BaCaSc2In (I-4m2, #119) / ML-DFT-r2SCAN / C13: 18 GPa
RuCo5B4 (C2/m, #12) / ML-DFT-r2SCAN / C13: 176 GPa
Ir2PdPtO8 (I41md) / ML-DFT-r2SCAN / C13: 185 GPa
NaMnFe2(AsO4)3 (P-1, #2) / ML-r2SCAN+U / C13: 54 GPa
MgPt4P2 (Cmmm, #65) / ML-DFT-r2SCAN / C13: 137 GPa
Mg2Ni3MnS8 (R-3m, #166) / ML-DFT-r2SCAN / C13: 53 GPa
CsGe2(AsO4)3 (R-3c, #167) / ML-DFT-r2SCAN / C13: 74 GPa
La9Zn15Cu8Ag2 (Pca2_1, #29) / ML-DFT-r2SCAN / C13: 53 GPa
La6PdSe5 (P3m1) / ML-r2SCAN+rVV10 / C13: 52 GPa
HfOsGe (P-62m, #189) / ML-DFT-r2SCAN / C13: 169 GPa
Ba2SrMg (P4mm, #99) / ML-DFT-r2SCAN / C13: 7 GPa
V3Ni7Bi4O19 (P21/c) / ML-r2SCAN+U / C13: 70 GPa
MgInAlSe4 (Imma, #74) / ML-DFT-r2SCAN / C13: 54 GPa
Na4LiF5 (I4/m) / ML-r2SCAN+rVV10 / C13: 29 GPa
Rh3Zn2Ge (P-3m1, #164) / ML-DFT-r2SCAN / C13: 136 GPa
Sr2H3I (P-3m1, #164) / ML-DFT-r2SCAN / C13: 16 GPa
La2PtSi2 (C2/m, #12) / ML-DFT-r2SCAN / C13: 53 GPa
Zr5GeSb2 (I4/mcm, #140) / ML-DFT-r2SCAN / C13: 65 GPa
TlMnP3O9 (Pnma, #62) / ML-r2SCAN+U / C13: 28 GPa
Ti5MgGa4 (P4/mmm, #123) / ML-DFT-r2SCAN / C13: 81 GPa
SrAuZn4 (P6/mmm, #191) / ML-DFT-r2SCAN / C13: 42 GPa
Sc3PN5 (I4/mcm) / ML-DFT-r2SCAN / C13: 124 GPa
KMnCl3 (P63cm) / ML-r2SCAN+U+rVV10 and HSE06 / C13: 14 GPa
Si4CaPd5 (P4/nmm, #129) / ML-DFT-r2SCAN / C13: 106 GPa
ZnSb2Te (R3m) / ML-r2SCAN+rVV10 / C13: 23 GPa
LaZr20Ga13CoN3 (Amm2, #38) / ML-DFT-r2SCAN / C13: 72 GPa
Hf3GaC2 (Fmmm, #69) / ML-DFT-r2SCAN / C13: 83 GPa
Pd3Pt2Rh (P-4, #81) / ML-DFT-r2SCAN / C13: 177 GPa
Ta2WCo (P4/mmm) / ML-DFT-r2SCAN / C13: 165 GPa
Na5NbFe3Ni2As2O15 (Pmma) / ML-r2SCAN+U / C13: 75 GPa
CaRh6Sn3Ge (P-6m2, #187) / ML-DFT-r2SCAN / C13: 130 GPa
Sc2Rh4Ga3 (C2/m, #12) / ML-DFT-r2SCAN / C13: 109 GPa